Estimates, from a fitted model

For each compound: ML-estimated band gap [eV]; ML-estimated shear modulus G [GPa]
La3AsS4.75Se0.25Br2: 2.72, 21
GdITe: 2.10, 13
Cs₀.₆K₀.₄TiBr₃: 1.89, 8
Rb0.98K0.02PrS2: 3.58, 25
CuErInSe4: 1.20, 20
ordered Ba₂Ge₀.₆Si₀.₄Se₂.₈Te₁.₂: 1.79, 15
Y₄InPS₉: 2.26, 31
C₀.₉₅Sn₀.₀₅: 3.69, 230
YAl₆AgSO₁₀: 4.76, 59
PbIn5.95O0.05Te10: 0.90, 12
Na₄Sn₃Se₁₄: 1.83, 11
RbH₃S₂O₆: 6.59, 8
Sr₃Sn₀.₉Bi₂.₁Se₈: 0.76, 21
BaHgGeTe₄: 1.20, 12
Si₀.₁₅Ge₀.₈₅: 0.86, 54
Co2.95Mn0.05O4: 1.53, 77
Ag2O0.94S0.06: 1.66, 10
InAs₀.₉₇Sb₀.₀₃: 0.37, 28
Mn₀.₁₂Zn₀.₈₈O: 3.28, 42
K₄Hf₃O₁₄: 4.87, 30
ZnAs₂S₄: 2.19, 13
Sr₂Mn₃CdP₄: 0.87, 38
La₁₃S₁₇Br₃ (#173): 3.17, 30
NdCrSe₃: 0.72, 40
RbSb0.86La0.14Te2: 0.66, 11
NaLa2InO5: 4.21, 49
Ag2CdSnS4 (Pmn21): 1.83, 15
IrPd3S8 (Immm): 0.73, 33
Ba₂CdSeO₆: 3.08, 56
CsNb₀.₉₅Ta₀.₀₅Se₂O₇: 4.03, 21
Rb0.93K0.07SiIO6: 4.04, 29
Ir₀.₃Cr₀.₇O₂: 0.47, 100